Predictions of a model fitted to DFT for possibly hypothetical materials.

Calculations on the tantalum trialuminide/InAlP$_2$(001) interface with ML-r²SCAN yield an areal energy density of the interface of 0.97 J m⁻².
With ML-r²SCAN, we obtain for the vanadium/indium arsenide (100) interface an areal energy density of the interface of 0.06 J m⁻².
Calculations on IrTe2 on O-terminated diamond(001) with ML-r²SCAN yield an areal energy density of the interface of -0.80 J m⁻².
Calculations on the AuIn$_2$/zinc telluride (110) interface with ML-r²SCAN yield an areal energy density of the interface of 0.58 J m⁻².
Calculations on TaC on H-terminated diamond(001) with ML-r²SCAN yield an areal energy density of the interface of 2.62 J m⁻².
Calculations on the Pt$_3$In/gallium antimonide (110) interface with ML-r²SCAN yield an areal energy density of the interface of -0.07 J m⁻².
With ML-r²SCAN, we obtain for the tungsten disilicide/germanium(110) interface an areal energy density of the interface of 1.78 J m⁻².
With ML-r²SCAN, we obtain for the RuSb/silicon(111) interface an areal energy density of the interface of -0.17 J m⁻².
Calculations on the samarium/InAlAs$_2$(001) interface with ML-r²SCAN yield an areal energy density of the interface of -3.10 J m⁻².
Calculations on the NbIr/4H-SiC(000$\bar{1}$) interface with ML-r²SCAN yield an areal energy density of the interface of 1.21 J m⁻².
With ML-r²SCAN, we obtain for the YPd$_3$/silicon(100) interface, with interfacial Mo an areal energy density of the interface of 0.24 J m⁻².
Calculations on the Ti$_5$Ge$_3$/beryllium telluride (110) interface with ML-r²SCAN yield an areal energy density of the interface of 0.87 J m⁻².